Surrogate-model predictions for real and hypothetical materials.

orthorhombic Ni3MnO4 (nickel manganese oxide) [Cmmm] / ML-r²SCAN+U / electron effective mass m*: 0.57 m_0
orthorhombic Pu2P3N7 [P2_12_12] / ML-r²SCAN / electron effective mass m*: 11.4 m_0